Surrogate-model predictions

With surrogate r2SCAN+rVV10, we obtain for Fm-3m Al(100) on P4/mmm SrNb4O6(001) a work per unit area to separate the interface into two free surfaces of 1.04 J/m².

With surrogate r2SCAN+rVV10, we obtain for Ni5Ge3(100) [C2] grown on Pb3O4(110) [Pbam] (remark: this method failed a lab check: work of separation) a work per unit area to separate the interface into two free surfaces of 1.16 J/m².

Calculations on ScAl3(111) [Pm-3m] grown on AuSn4(001) [Ccce] with surrogate r2SCAN+rVV10 yield a work per unit area to separate the interface into two free surfaces of 1.38 J/m².

Calculations on NbN(100) [Fm-3m] grown on CsF(100) [Fm-3m] with surrogate r2SCAN+rVV10 (remark: this method failed a lab check: work of separation) yield a work per unit area to separate the interface into two free surfaces of 0.5 J/m².

With surrogate r2SCAN+rVV10, we obtain for Fm-3m TmN(100) on Pnma SrCaSi(100) a work per unit area to separate the interface into two free surfaces of 0.87 J/m².

With surrogate r2SCAN+rVV10, we obtain for CoAl(110) on TaB(111) (CrB structure) (remark: this method has passed no lab check, and failed one on pairs that react) a reversible work per unit area to separate the interface into two free surfaces of 4.17 J/m².

Calculations on YRh2(111) [Fd-3m] grown on Ga(100) [Cmce] with surrogate r2SCAN+rVV10 yield a work per unit area to separate the interface into two free surfaces of 3.19 J/m².

Calculations on P-62m TaN(11-20) on Cmc21 MoP2(010) with surrogate r2SCAN+rVV10 yield a work per unit area to separate the interface into two free surfaces of 1.25 J/m².

Calculations on CoB(001) [Pnma] grown on GdGaO3(110) [Pnma] with surrogate r2SCAN+rVV10 (remark: this method failed a lab check: work of separation) yield a work per unit area to separate the interface into two free surfaces of 2.02 J/m².

With surrogate r2SCAN+rVV10, we obtain for Pm-3m MgAu(111) on Fm-3m HfO2(111) (remark: this method failed a lab check: work of separation) a work per unit area to separate the interface into two free surfaces of 1.01 J/m².

With surrogate r2SCAN+rVV10, we obtain for ReO3(110) (rhenium trioxide type) covered by NiAl(110) (remark: this method has passed no lab check, and failed one on pairs that react) a reversible work per unit area to separate the interface into two free surfaces of 1.22 J/m².

With surrogate r2SCAN+rVV10, we obtain for I4/mmm Ba2ZnN2(001) on Pnma Ca2Si(100) a work per unit area to separate the interface into two free surfaces of 1.23 J/m².

Calculations on Ag2SiS3(001) [P21/c] grown on PrOI(001) [P4/nmm] with surrogate r2SCAN+rVV10 yield a work per unit area to separate the interface into two free surfaces of 0.23 J/m².

With surrogate r2SCAN+rVV10, we obtain for Nb2Se3(10-1) [P21/m] grown on VTc(110) [Pm-3m] a work per unit area to separate the interface into two free surfaces of 2.17 J/m².

With surrogate r2SCAN+rVV10, we obtain for Ti3O(10-11) [P-31c] grown on TaNi3(001) [Pmmn] a work per unit area to separate the interface into two free surfaces of 4.23 J/m².

Calculations on Li3Sb(111) [Fm-3m] grown on Sr2NI(11-20) [R-3m] with surrogate r2SCAN+rVV10 yield a work per unit area to separate the interface into two free surfaces of 0.74 J/m².

With surrogate r2SCAN+rVV10, we obtain for ZrMo2(111) [Fd-3m] grown on TmIn3(110) [Pm-3m] a work per unit area to separate the interface into two free surfaces of 3.32 J/m².

With surrogate r2SCAN+rVV10, we obtain for YbHg(110) [Pm-3m] grown on ZrO2(111) [Fm-3m] (remark: this method failed a lab check: work of separation) a work per unit area to separate the interface into two free surfaces of 1.33 J/m².

Calculations on CaO(110) (rock salt type) covered by Co(0001) with surrogate r2SCAN+rVV10 (remark: this method failed a lab check: a work of adhesion's change between two substrates) yield a reversible work per unit area to separate the interface into two free surfaces of 1.62 J/m².

With surrogate r2SCAN+rVV10, we obtain for Fm-3m NbN(100) on Pmmn Ag3Sn(100) a work per unit area to separate the interface into two free surfaces of 1.38 J/m².

With surrogate r2SCAN+rVV10, we obtain for CuAu(110) [P4/mmm] grown on NiCl2(0001) [R-3m] (remark: this method failed a lab check: work of separation) a work per unit area to separate the interface into two free surfaces of 0.36 J/m².

Calculations on SrTl(111) [Pm-3m] grown on RuP2(010) [Pnnm] with surrogate r2SCAN+rVV10 (remark: this method failed a lab check: work of separation) yield a work per unit area to separate the interface into two free surfaces of 1.83 J/m².

With surrogate r2SCAN+rVV10, we obtain for Ga2O3(100) [C2/m] grown on SrCuAs(10-10) [P63/mmc] a work per unit area to separate the interface into two free surfaces of 0.67 J/m².

Calculations on Pbcn FeAl3Si2(100) on F-43m TiPtSn(100) with surrogate r2SCAN+rVV10 (remark: this method failed a lab check: work of separation) yield a work per unit area to separate the interface into two free surfaces of 2.44 J/m².